orthorhombic Cs3H6Ga (Cmc2_1, no. 36)
functional: ML-HSE06 hybrid DFT
predicted band gap: 3.9 eV

amorphous Ge24As10Se66
functional: ML-r2SCAN meta-GGA
remark: a learned potential made the glass
ε(0): 8

monoclinic VTaO4 (P2_1/c, no. 14)
functional: ML-r2SCAN+U
hole effective mass m_h*: 7 mₑ

non-crystalline Si0.51Na0.39Sr0.06Y0.04O1.335
functional: ML-r2SCAN+rVV10
remark: a learned potential made the glass
Young's modulus: 54 GPa

non-crystalline boron yttrium silicon oxynitride (Y/(B+Y+Si) = 0.37, Si/(B+Y+Si) = 0.19, N/(N+O) = 0.5)
functional: ML-r2SCAN with HSE06's shift
remark: a learned potential made the glass; this method failed a lab check
predicted optical band gap (Tauc): 4.3 eV

monoclinic Sn2InBi3Se8 (C2/m, no. 12), La_Bi defect, growth conditions most conducive to defect formation
functional: ML-r2SCAN+rVV10 with HSE06 band edges
remark: further charges may be stable
E_form (E_F at midgap): 0.4 eV

trigonal Cd2BaP2 (P-3m1, no. 164), (01-11) surface plane, from the bulk band edges
functional: ML-HSE06 hybrid DFT
valence band maximum below the vacuum level: 4.0 eV

C7H6ClNO5 (P-1)
functional: ML-r2SCAN+rVV10
m_e*: 6 mₑ

C18H16N2O6 (C2/c)
functional: ML-r2SCANh
predicted band gap: 3.3 eV

tetragonal Sn2MgPdBa (I-4m2, no. 119)
functional: ML-r2SCAN meta-GGA
ω_p: 4.2 eV

amorphous Sr0.6Ca0.4O1 on 4H-SiC
functional: ML-r2SCAN with hybrid band edges
remark: a learned potential made the glass; this method failed a lab check
conduction band offset (insulator relative to the semiconductor): -0.7 eV

Ba8RhPt2Ag (P2/m)
functional: ML-r2SCAN meta-GGA
ω_p: 1.8 eV